These calculated values have been blurred a little, so none is exact

We ran approximate HSE06 on the Ti_Hf-O_i complex in monoclinic HfO2 and found that its binding energy at E_F = the host's own trapped hole's level is 0.29 eV.

When the Be_Ga-V_Sb pair in zinc-blende GaSb in F-43m is calculated with approximate HSE06 (remark: the host may rearrange around Be_Ga–v_Sb(-2); v_Sb(-1) can rearrange into a lower defect; v_Sb can rearrange into a lower defect), the binding energy (positive if they attract) (Be_Ga(-1) + v_Sb(-1) → Be_Ga–v_Sb(-2)) is 0.25 eV.

We ran approximate HSE06 on a nearest-neighbor pair of a H_i interstitial and a N atom occupying an O site in rutile GeO2 (remark: N_O–H_i(+6) can rearrange into a lower defect; N_O–H_i(+6) may not be converged; the host may rearrange around N_O–H_i(+6); N_O(+5) can rearrange into a lower defect; N_O(+5) may not be converged; the host may rearrange around N_O(+5)) and found that its reaction energy gain for N_O(+5) + H_i(+1) → N_O–H_i(+6) is -0.94 eV.

When the 1NN complex of substitutional As on the Si site with P occupying one Si site in diamond cubic Si is calculated with approximate HSE06, the binding energy (attraction positive) for As_Si(+1) + P_Si(+1) + e⁻ → As_Si–P_Si(+1) is -0.13 eV.